Approximate values from a learned model for known or invented materials:

- La8Mg3Ni4Pt (R-3m): ML-DFT (r2SCAN) volume-normalized absorption cross section of a small nanosphere in water (700–1350 nm) 5.8 μm²/μm³
- CsTaAs2 (P6_3cm): ML-DFT (r2SCAN) reflectance at a wavelength of 633 nm 34 %
- AcPtSbO6 (P312): ML-PBEsol+U absolute value of the hydrostatic piezoelectric charge coefficient 0.0 pC/N
- Cs2CaB4N4H20 (I4_1/a): ML-r²SCAN shifted to the HSE06 gap refractive index for 589 nm light polarised parallel to the c-axis 1.6